Surrogate-model predictions

Crystal; Method; Remark; Work of separation W_sep [J m⁻²]
Fdd2 Y3Ge5(001) on P4/nmm ThOS(001); ML-r2SCAN+rVV10; this method failed a lab check: work of separation; 0.87
film of cubic NbO(100) on cubic TiC(100); ML-r2SCAN+rVV10; -; 5.17